Estimated by a model fitted to DFT

SrHg (100) (Pm3̄m) covered by NiGe (001) (Pnma) by ML-estimated r²SCAN+rVV10 → W_sep 2 J/m²
Gd₂Sn₂O₇ (110) (Fd3̄m) covered by LiPb (112̄0) (R3̄m) by ML-estimated r²SCAN+rVV10 (remark: this method failed a lab check: work of separation) → W_sep 1.1 J/m²
HfGeO₄ (001) with a Pt₃Sn (111) overlayer by ML-estimated r²SCAN+rVV10 (remark: this method failed a lab check: a work of adhesion's change between two substrates) → W_sep 0.81 J/m²
Pt (111) (Fm3̄m) covered by Y₂BiO₂ (101) (I4/mmm) by ML-estimated r²SCAN+rVV10 → W_sep 2.19 J/m²